Crystal  Symmetry  Method  Interband ε2 (1.5 eV)
Nd$_{2}$PdPb  P2$_{1}$/m, monoclinic  ML-r2SCAN  21
Mn$_{3}$Zn$_{2}$InNiAg$_{3}$  Amm2, orthorhombic  ML-r2SCAN  20
SmZn$_{2}$Si$_{2}$  I4/mmm, tetragonal  ML-r2SCAN  26
Ba$_{3}$Y$_{3}$ScAs$_{8}$  R$\bar{3}$m, rhombohedral  ML-r2SCAN+rVV10  7
DyPdZr  P$\bar{6}$2m, hexagonal  ML-r2SCAN  25
Ta$_{6}$Nb$_{9}$Ga$_{2}$Pt$_{6}$W$_{3}$  Cmmm, orthorhombic  ML-r2SCAN  39
La$_{3}$Rh$_{4}$Zn$_{4}$  I$\bar{4}$3m, cubic  ML-r2SCAN  26
V2Zn3Sn2  P63/mmc  ML-r2SCAN  24